Surrogate-model predictions

P4/nmm PaAs2(001) on P63/mmc Ru2B3(10-12) by ML-r2SCAN+rVV10 => work of separation per unit area 2.6 J/m²
Fm-3m LaTe(100) on Fm-3m KH(100) by ML-r2SCAN+rVV10 (remark: this method failed a lab check: work of separation) => work of separation per unit area 0.45 J/m²